Mg7MoH16O32 (I-42m)
functional: ML-r2SCAN+U
bulk modulus: 51 GPa

GeHf4N5Nb2 (#87)
functional: ML-DFT (r2SCAN)
bulk modulus: 244 GPa

AlInSiSnO7 (P21/m)
functional: ML-r2SCAN+rVV10
bulk modulus: 161 GPa

Ra3Te4Zn (#62)
functional: ML-r2SCAN+rVV10
bulk modulus: 29 GPa

SSc4SiTe2 (#10)
functional: ML-r2SCAN+rVV10
bulk modulus: 80 GPa

Mo3Se2S4 (P-6m2)
functional: ML-r2SCAN+rVV10
bulk modulus: 53 GPa

GaSn2Zr (#4)
functional: ML-r2SCAN+rVV10
bulk modulus: 90 GPa

CoMgSb (#166)
functional: ML-DFT-PBEsol
bulk modulus: 88 GPa